ML-r²SCAN+rVV10 with HSE06 band edges gives lithium metasilicate-type Li₂SiO₃(100) covered by Hf(0001) a Schottky barrier height for electrons of 1.98 eV.
ML-r²SCAN+rVV10 with HSE06 band edges predicts that HfO₂(001) (baddeleyite type) covered by CuAu(101) has a Schottky barrier height for electrons of 1.91 eV.
ML-r²SCAN+rVV10 with HSE06 band edges predicts that B-type pentoxide-type Nb₂O₅(111) covered by RuAl(110) has a Schottky barrier height for electrons of 0.55 eV.
ML-r²SCAN+rVV10 with HSE06 band edges predicts that calcite-type MgCO₃(10−14) covered by Os(0001) has a Schottky barrier height for electrons of 2.91 eV.
ML-r²SCAN+rVV10 with HSE06 band edges predicts that rock salt-type MgO(001) covered by Ce(001) has a Schottky barrier height for electrons of 2.04 eV.
ML-r²SCAN+rVV10 with HSE06 band edges predicts that trigonal boria-type B₂O₃(01−11) covered by Na(110) has a Schottky barrier height for electrons of 1.56 eV.
ML-r²SCAN+rVV10 with HSE06 band edges predicts that ZrO₂(110) (polar orthorhombic hafnia type) covered by Sb(0001) has a Schottky barrier height for electrons of 2.85 eV.
ML-r²SCAN+rVV10 with HSE06 band edges predicts that Si-terminated X1 oxyorthosilicate-type La₂SiO₅(010) covered by Ni(001) has a Schottky barrier height for electrons of 2.30 eV.
ML-r²SCAN+rVV10 with HSE06 band edges gives bismite-type Bi₂O₃(010) covered by Ti(0001) a Schottky barrier height for electrons of 1.11 eV.
ML-r²SCAN+rVV10 with HSE06 band edges predicts that fluorite-type BaF₂(111) covered by TiN(001) has a Schottky barrier height for electrons of 1.71 eV.
ML-r²SCAN+rVV10 with HSE06 band edges predicts that ZrO₂(210) (polar orthorhombic hafnia type) covered by Ce(001) has a Schottky barrier height for electrons of 0.99 eV.
ML-r²SCAN+rVV10 with HSE06 band edges gives Hf-terminated orthorhombic perovskite-type SrHfO₃(010) covered by TiN(001) a Schottky barrier height for electrons of 1.50 eV.
ML-r²SCAN+rVV10 with HSE06 band edges predicts that rock salt-type BaO(110) covered by RuAl(110) has a Schottky barrier height for electrons of 0.51 eV.
ML-r²SCAN+rVV10 with HSE06 band edges predicts that antifluorite-type Li₂O(111) covered by Re(0001) has a Schottky barrier height for electrons of 5.10 eV.
ML-r²SCAN+rVV10 with HSE06 band edges gives matlockite-type LaOBr(001) covered by Ir(111) a Schottky barrier height for electrons of 2.14 eV.
ML-r²SCAN+rVV10 with HSE06 band edges predicts that scheelite-type LiYF₄(112) covered by Sn(100) has a Schottky barrier height for electrons of 4.04 eV.